Approximate values from a learned model for known or invented materials (not calculations).

ML-r2SCAN+rVV10 gives a-Ga₀.₄₂As₀.₃₂S₀.₂₆ (remark: a learned potential made the glass) a Young's modulus of elasticity of 56 GPa.
ML-r2SCAN+rVV10 predicts that a-Hf₀.₅₇Si₀.₄₃Ox (remark: a learned potential made the glass) has a Young's modulus of elasticity of 101 GPa.
ML-r2SCAN+rVV10 gives amorphous Ge11Te47S37Se5 (remark: a learned potential made the glass) a Young's modulus of elasticity of 17 GPa.
ML-r2SCAN+rVV10 predicts that a-Ge₀.₅₄Se₀.₃₄Ba₀.₁₂ (remark: a learned potential made the glass) has a Young's modulus of elasticity of 41 GPa.
ML-r2SCAN+rVV10 predicts that a-Al₀.₆₂In₀.₃₈Ox (remark: a learned potential made the glass) has a Young's modulus of elasticity of 132 GPa.
ML-r2SCAN+rVV10 predicts that a-Sn₀.₅Zn₀.₃₉In₀.₀₆Ge₀.₀₅O₁.₅₈ (remark: a learned potential made the glass) has a Young's modulus of elasticity of 115 GPa.
ML-r2SCAN+rVV10 predicts that a-Zr₀.₆₉Al₀.₁₃Ca₀.₁Hf₀.₀₈O₁.₈₄ (remark: a learned potential made the glass) has a Young's modulus of elasticity of 133 GPa.
ML-r2SCAN+rVV10 predicts that a-Al₀.₅₄Si₀.₃₃Zr₀.₁₃O₁.₇₃ (remark: a learned potential made the glass) has a Young's modulus of elasticity of 111 GPa.